Machine-learning estimates, not calculations

MoS2 (space group P63/mmc), I_int [-1], bulk 2H by ML-predicted r2SCAN → long-range migration barrier 1.08 eV
SrTiO3 (space group I4/mcm), migration of interstitial P, tetragonal, charge +1 by ML-r2SCAN → migration barrier 1.34 eV
Sc2O3 (space group Ia-3), Fe(Sc) diffusing via V(Sc) [+2], bixbyite by ML-r2SCAN → energy barrier for diffusion (excluding formation) 2.75 eV
4H-SiC, Hf atom at an interstitial site, q = +2 by ML-r2SCAN → long-range migration barrier 2.1 eV
bixbyite In2O3, interstitial Ga atoms with charge +3 by ML-r2SCAN → migration barrier 1.05 eV
HfO2 (space group P21/c), N migration by the interstitial mechanism, monoclinic, charge -3 by estimated r2SCAN → migration barrier 2.29 eV
BN (space group P63/mmc), Cl on N moving with a neighbouring V_N in charge state +1, hexagonal by ML-predicted r2SCAN → rate-limiting migration barrier 5.75 eV
rock-salt TiN, Au substituting N and migrating via a N vacancy by ML-r2SCAN → migration barrier 3.67 eV
GaP (space group F-43m), interstitial Cd diffusion, zinc-blende, charge +2 by surrogate HSE06 → migration barrier 0.69 eV
α-quartz SiO2, interstitial P atom [+5] by surrogate HSE06 → diffusion barrier 1.93 eV
zinc-blende InP, N interstitial, q = -1 by estimated HSE06 → migration energy 1.69 eV
ZnTe, diffusing As interstitials, q = 0, zinc-blende by estimated r2SCAN → migration barrier 0.41 eV
θ-Al2O3, interstitial Ta in charge state 0 by ML-r2SCAN → migration barrier 0.69 eV
YF3 (space group Pnma), Fe interstitial in charge state +1, orthorhombic by ML-predicted r2SCAN → long-range migration barrier 1.15 eV
In0.5Ga0.5As, with In and Ga in alternate (001) planes (the real alloy is mostly random), Pd_i [+1] by estimated HSE06 → long-range migration barrier 0.29 eV
GeO2, C interstitial with charge +4, rutile by surrogate HSE06 → kinetic barrier to long-range diffusion 1.33 eV
wurtzite GaN, interstitial Ti, q = +1 by estimated r2SCAN → rate-limiting migration barrier 1.85 eV
AlN, -1 state of the Sb_Al–V_Al complex, wurtzite by ML-predicted r2SCAN → migration energy 3 eV
Si2N2O (space group Cmc21), interstitially diffusing B in charge state +1, orthorhombic by ML-estimated r2SCAN → migration barrier 1.39 eV
zinc-blende ZnSe, interstitially diffusing W with charge +2 by ML-HSE06 → migration energy 1.13 eV
monoclinic ZrO2, As on interstitial sites, q = +1 by ML-predicted HSE06 → migration enthalpy 2.67 eV
MgO, Cl substituting O and migrating via a O vacancy [+3], rock-salt by ML-r2SCAN → long-range migration barrier 2.19 eV
YOF (space group R-3m), bismuth migration by the interstitial mechanism, rhombohedral, charge -1 by ML-predicted HSE06 → long-range migration barrier 1.34 eV
LaAlO3, Co interstitial, q = +3, rhombohedral by surrogate HSE06 → migration enthalpy 2.91 eV